Estimated by a model fitted to DFT

formula  method  remark  result
film of cubic NbC(100) on cubic CaSe(100)  surrogate r2SCAN+rVV10  this method failed a lab check: work of separation  work of separation per unit area 0.6 J m-2
tetragonal MgSiAs2(110) with a rhombohedral RbLaS2(10-11) overlayer  surrogate r2SCAN+rVV10  -  work of separation per unit area 0.7 J m-2
Cu(001)/NbN(110)  surrogate r2SCAN+rVV10  this method has passed no lab check, and failed one on pairs that react  interface separation energy 3 J m-2
film of hexagonal Sc<sub>5</sub>Ge<sub>3</sub>(10-11) on monoclinic MoTe<sub>2</sub>(001)  surrogate r2SCAN+rVV10  -  work of separation per unit area 1.1 J m-2
film of delafossite PtCoO<sub>2</sub>(0001) on hexagonal Zn(10-10)  surrogate r2SCAN+rVV10  -  work of separation per unit area 4.6 J m-2
film of rhombohedral Ni<sub>3</sub>C(01-12) on trigonal CaMg<sub>2</sub>N<sub>2</sub>(10-11)  surrogate r2SCAN+rVV10  this method failed a lab check: work of separation  work of separation per unit area 2.5 J m-2
film of monoclinic MnPS<sub>3</sub>(001) on cubic ZnS(110)  surrogate r2SCAN+rVV10  -  work of separation per unit area 0.2 J m-2
film of cubic YB<sub>6</sub>(110) on hexagonal LaCu<sub>2</sub>(10-11)  surrogate r2SCAN+rVV10  -  work of separation per unit area 3.1 J m-2
film of trigonal SnS<sub>2</sub>(0001) on cubic C(111)  surrogate r2SCAN+rVV10  -  work of separation per unit area 1.4 J m-2
NiAl(110)/Sr-ended SrHfO<sub>3</sub>(101)  surrogate r2SCAN+rVV10  this method failed a lab check: a work of adhesion's change between two substrates  interface separation energy 1.3 J m-2
film of cubic ZrB<sub>12</sub>(111) on hexagonal Tc(10-11)  surrogate r2SCAN+rVV10  -  work of separation per unit area 6.1 J m-2
film of cubic TbHg(110) on rhombohedral Cs<sub>2</sub>O(0001)  surrogate r2SCAN+rVV10  this method failed a lab check: work of separation  work of separation per unit area 0.4 J m-2